Properties predicted by machine learning for known or invented materials (not first-principles results)

tetragonal YRuPtGe<sub>2</sub> (space group P4/nmm) by ML-r²SCAN -> modulus of rigidity (G) 54 GPa
orthorhombic ordered Ba<sub>0.2</sub>Sr<sub>0.8</sub>S (space group Immm) by ML-r²SCAN+rVV10 (remark: without LO-TO splitting) -> highest-frequency Γ mode without LO–TO splitting 259 cm-1